Machine-learning estimates for real and hypothetical materials:

Within ML-DFT-r2SCAN, Ga3PdSr (Cmcm) is found to have a vibrational free energy (600 K) of -188 meV/atom.